At the ML-DFT-r2SCAN level, NiRh$_2$RuLa$_6$ (space group R3) shows a formation energy of -0.44 eV atom⁻¹.
According to ML-DFT-r2SCAN, SnIn$_3$Sc$_{12}$ (space group P4/mmm) has a formation energy of -0.38 eV atom⁻¹.
At the ML-DFT-r2SCAN level, Pd$_2$Mo (space group P6$_3$/mmc) shows a formation energy of -0.01 eV atom⁻¹.
At the ML-DFT-r2SCAN level, KTlTiF6 (space group P312) shows a formation energy of -3.24 eV atom⁻¹.
According to ML-DFT-r2SCAN, Sr4Ca5Al2Ga15Ru3 (space group P-4m2) has a formation energy of -0.48 eV atom⁻¹.
According to ML-DFT-r2SCAN, Y3Nb3RhHf2 (space group P-62m) has a formation energy of -0.09 eV atom⁻¹.
According to ML-r²SCAN+rVV10, Ag$_2$KPO$_4$ (space group I$\bar{4}$2m) has a formation energy of -1.66 eV atom⁻¹.
At the ML-DFT-r2SCAN level, MgSi (space group P$\bar{1}$) shows a formation energy of -0.03 eV atom⁻¹.
At the ML-DFT-r2SCAN level, CoZrHfAs (space group P$\bar{4}$) shows a formation energy of -0.74 eV atom⁻¹.
According to ML-DFT-r2SCAN, YIO$_3$ (space group Cmcm) has a formation energy of -2.03 eV atom⁻¹.
According to ML-DFT-r2SCAN, RuCoLa$_2$Si$_2$ (space group P$\bar{4}$m2) has a formation energy of -0.73 eV atom⁻¹.
According to ML-DFT-r2SCAN, In2BiSbPd12 (space group C2) has a formation energy of -0.39 eV atom⁻¹.
At the ML-DFT-r2SCAN level, spinel Sn$_2$GeN$_4$ shows a formation energy of 0.07 eV atom⁻¹.
According to ML-DFT-HSE06, PbSiO$_4$ (space group I$\bar{4}$) has a formation energy of -1.68 eV atom⁻¹.
At the ML-DFT-PBEsol level, Ra$_3$Mg$_{10}$H$_{40}$Os$_3$W$_2$ (space group P4$_2$/mmc) shows a formation energy of -0.31 eV atom⁻¹.
At the ML-DFT-r2SCAN level, Ti$_2$MgBaN$_4$ (space group R$\bar{3}$m) shows a formation energy of -1.33 eV atom⁻¹.